Rough figures, taken from calculations and perturbed at random

approximate HSE06 gives the Ti_Hf-V_Hf complex in monoclinic HfO2 (P21/c) (remark: the host may rearrange around Ti_Hf–v_Hf(0); Ti_Hf–v_Hf can rearrange into a lower defect; the host may rearrange around v_Hf(0)) a binding energy (energy released on pairing) for neutral defects of 0.59 eV.
approximate HSE06 gives the Hf_Al-Li_Al complex in wurtzite AlN (P63mc) a binding energy (energy released on pairing) for (Hf_Al-Li_Al)[0] formed from Hf_Al[+] + Li_Al[−] of 0.82 eV.
approximate HSE06 gives Cl on C's site next to P on C's site in 4H-SiC (P63mc) a binding energy (energy released on pairing) for (Cl_C-P_C)[2+] formed from Cl_C[+] + P_C[+] of 0.06 eV.
approximate HSE06 predicts that the Au_Si-O_i complex in Si-I has a binding energy (energy released on pairing) for (Au_Si-O_i)[0] formed from Au_Si[0] + O_i[0] of 0.91 eV.